Please note that all values here are machine-learned estimates of the indicated method's results, not actual calculations or measurements. Some random noise has been added.

In surrogate r2SCAN, the segregation energy (energy change on moving the dopant from inside the semiconductor to its most stable interface site) associated with interstitial C at the interface between Pd₅In₃ and Si (111) (remark: an idealized interface) is -2.0 eV.
Within surrogate r2SCAN, the bulk-to-interface segregation energy for the S-on-Si substitution at the GdSi/SiGe (100) interface (remark: an idealized interface) comes to -7.0 eV.
[surrogate r2SCAN] The bulk-to-interface segregation energy for substitutional Be at the interface of Ge (110) with an overlayer of Yb (remark: an idealized interface) is about -1.7 eV.
For the Ta_i defect at the interface of Si (111) with an overlayer of Mo (remark: an idealized interface), we find the surrogate r2SCAN dopant segregation energy (best interface site relative to the semiconductor interior, negative if the interface is preferred) to be -2.8 eV.
Applied to one Ta atom in an interstitial position in the interfacial region of ScP (relaxed from COD 2310238)/Si (100) (remark: an idealized interface), surrogate r2SCAN gives the solute segregation energy (energy with the dopant at its preferred interface site less that with it in the semiconductor) as -0.2 eV.
For the Nb interstitial at the interface of a-La₀.₈Si₀.₂O₁.₆ on Si (100) (remark: an idealized interface; a learned potential made the glass), surrogate r2SCAN gives the segregation energy as about -0.1 eV.
The surrogate r2SCAN functional places the interface segregation energy (lowest-energy interface site minus semiconductor bulk site) for W₅Si₃ on Si (111) with the Zn_i defect at the interface (remark: an idealized interface) at -2.3 eV.
The segregation energy (dopant energy at the best interface site minus that inside the semiconductor) that surrogate r2SCAN assigns to an extra N atom between lattice sites at the junction of a-Ta₀.₈Zr₀.₂O₂.₄ and SiGe₃ (001) (remark: an idealized interface; a learned potential made the glass) is about -2.0 eV.
Checked the surrogate r2SCAN minimum segregation energy (interface minus semiconductor interior, at the most favourable site) for Ga occupying one Si site at the interface between Zr₅Ge₃ and Si (111) (remark: an idealized interface) and got -0.5 eV.
If you need the segregation energy per atom (most stable interface position minus a position inside the semiconductor) for the Hf_i defect at the Si (110) face beneath a layer of Ti (remark: an idealized interface), surrogate r2SCAN gives -2.7 eV.
The segregation energy (energy change on moving the dopant from inside the semiconductor to its most stable interface site) that surrogate r2SCAN assigns to interstitial Pt at the SiGe (100) face beneath a layer of YZn (remark: an idealized interface) is -2.90 eV.
